Surrogate-model predictions

Task: estimate the surrogate HSE06 result for a nearest-neighbor pair of Na on the Hf site and La substituting for Hf in monoclinic HfO2 (remark: shallow levels aren't counted).
Answer: ε(+1/0) referenced to the valence band edge 0.54 eV

Task: estimate the ML-HSE06 hybrid DFT result for interstitial vanadium adjacent to a niobium atom occupying a titanium lattice site in rutile O2Ti (remark: shallow levels aren't counted).
Answer: transition level above valence band (+1/0) 3.06 eV